SrGa2Ti2O8(102) surface (P2_1/c, #14), from the bulk band edges; ML-r2SCAN meta-GGA; ionization energy: 7.6 eV
ZnTa2N4(10-11) surface (R-3, #148), from the bulk band edges; ML-r2SCAN meta-GGA; ionization energy: 5.9 eV
Cd4Te3S(10-14) surface (R3m, #160), from the bulk band edges; ML-HSE06 hybrid DFT; ionization energy: 5.7 eV
Fr15Mo3H16W2F24(100) surface (P-1, #2), from the bulk band edges; ML-r²SCAN+U; ionization energy: 3.0 eV
Cs2Nb6VCl18(10-11) surface (R-3, #148), from the bulk band edges; ML-r²SCAN+U; ionization energy: 4.7 eV
ScGeNbO6(110) surface (Pbcn, #60), from the bulk band edges; ML-r²SCAN+rVV10; ionization energy: 7.9 eV
Mn3FeSn6O11(10-1) surface (C2, #5), from the bulk band edges; ML-HSE06 hybrid DFT; ionization energy: 4.9 eV
YAgTiO4(100) surface (P4/nmm, #129), from the bulk band edges; ML-HSE06 hybrid DFT; ionization energy: 6.2 eV